Surrogate-model predictions

compound; system; theory; remark; transition level above valence band (+1/-1) [eV]
monoclinic HfO2; 1NN complex of Se occupying one O site with Al on the Hf sublattice; estimated HSE06; shallow levels aren't counted; 2.26